Learned estimates of DFT results.

When ZrAl$_3$ (zirconium trialuminide) (space group Cmcm, No. 63) is calculated with ML-r2SCAN, the interband ε$_2$ at 1.25 eV is 26.5. We ran ML-r2SCAN on Ti$_6$CuGa (space group P4/mmm, No. 123) and found that its interband ε$_2$ at 1.25 eV is 37.8. We ran ML-r2SCAN on CaZn2Pd4Rh (space group P2/c) and found that its interband ε$_2$ at 1.25 eV is 32.7. When Mg$_{10}$Zr$_3$Tc$_2$Ag$_{12}$Ir$_3$ (space group R$\bar{3}$m, No. 166) is calculated with ML-r2SCAN, the interband ε$_2$ at 1.25 eV is 34.6. When YCo$_2$B$_2$C (space group I4/mmm, No. 139) is calculated with ML-r2SCAN, the interband ε$_2$ at 1.25 eV is 32.3. When Ca$_2$Sc$_{12}$P$_7$ (space group P$\bar{6}$, No. 174) is calculated with ML-r2SCAN, the interband ε$_2$ at 1.25 eV is 22.3. When LaReGa (space group Pnma) is calculated with ML-r2SCAN, the interband ε$_2$ at 1.25 eV is 28.1. When Sr$_2$Pt$_4$AgAl$_3$ (space group P$\bar{4}$m2, No. 115) is calculated with ML-r2SCAN, the interband ε$_2$ at 1.25 eV is 26.1. We ran ML-r2SCAN on Fe$_2$Co$_5$Al (space group Pbam, No. 55) and found that its interband ε$_2$ at 1.25 eV is 29.3. We ran ML-r2SCAN on HfAuSn$_2$ (space group P4/mmm, No. 123) and found that its interband ε$_2$ at 1.25 eV is 34.0. When NbMgNiPt (space group Pmmm, No. 47) is calculated with ML-r2SCAN, the interband ε$_2$ at 1.25 eV is 35.8. We ran ML-r2SCAN on LaTiAsO2 (space group Cmcm) and found that its interband ε$_2$ at 1.25 eV is 7.3. When Sr2Pd12Sb7 (space group P-3) is calculated with ML-r2SCAN, the interband ε$_2$ at 1.25 eV is 25.6. When LaAgBa$_2$ (space group Cmcm, No. 63) is calculated with ML-r2SCAN, the interband ε$_2$ at 1.25 eV is 24.1. When Sc$_8$Zr$_4$In (space group C2/m, No. 12) is calculated with ML-r2SCAN, the interband ε$_2$ at 1.25 eV is 31.5. We ran ML-r2SCAN+rVV10 on CsUTiTe$_5$ (space group Pmma, No. 51) and found that its interband ε$_2$ at 1.25 eV is 9.5. When Ni$_2$NbGe (space group P4/mmm, No. 123) is calculated with ML-r2SCAN, the interband ε$_2$ at 1.25 eV is 27.9. We ran ML-r2SCAN on Sc$_5$Ga$_3$ (space group P6$_3$/mcm, No. 193) and found that its interband ε$_2$ at 1.25 eV is 28.8. We ran ML-r2SCAN on Zr$_3$Sc$_3$Al$_6$NiPdPt$_{10}$ (space group I4/mmm, No. 139) and found that its interband ε$_2$ at 1.25 eV is 26.0. We ran ML-r2SCAN on Rh$_4$Zn$_3$Ti (space group I4/mmm, No. 139) and found that its interband ε$_2$ at 1.25 eV is 21.6. We ran ML-r2SCAN on HfNb3Cd2Cu4Rh6 (space group Amm2) and found that its interband ε$_2$ at 1.25 eV is 34.0. When Ca3Mg6Al10Ga8Pd2 (space group Immm) is calculated with ML-r2SCAN, the interband ε$_2$ at 1.25 eV is 39.4. When Ta$_3$Sn$_6$MoSeS$_3$ (space group Fdd2, No. 43) is calculated with ML-r2SCAN+rVV10, the interband ε$_2$ at 1.25 eV is 22.9. We ran ML-r2SCAN on Ca$_2$AlZn$_3$ (space group P6$_3$/mmc, No. 194) and found that its interband ε$_2$ at 1.25 eV is 33.7. When Zr$_2$ZnCu (space group P4/mmm, No. 123) is calculated with ML-r2SCAN, the interband ε$_2$ at 1.25 eV is 25.7. When Sr2PbTe6 (space group P-3m1) is calculated with ML-r2SCAN, the interband ε$_2$ at 1.25 eV is 11.3. We ran ML-r2SCAN on Li$_3$CaAl$_2$Ge$_2$ (space group P4/m, No. 83) and found that its interband ε$_2$ at 1.25 eV is 15.6. We ran ML-r2SCAN on CaNi$_6$Rh$_{12}$ (space group R$\bar{3}$m, No. 166) and found that its interband ε$_2$ at 1.25 eV is 52.8. We ran ML-r2SCAN on AlPd$_2$Zn$_3$ (space group C2/m, No. 12) and found that its interband ε$_2$ at 1.25 eV is 23.9. We ran ML-r2SCAN on Ti$_2$WGa$_2$ (space group P4/mbm, No. 127) and found that its interband ε$_2$ at 1.25 eV is 21.5. When Nb$_4$RhPt$_3$ (space group P4/mmm, No. 123) is calculated with ML-r2SCAN, the interband ε$_2$ at 1.25 eV is 34.4. We ran ML-r2SCAN on BiRhZnSn (space group Cm, No. 8) and found that its interband ε$_2$ at 1.25 eV is 29.8.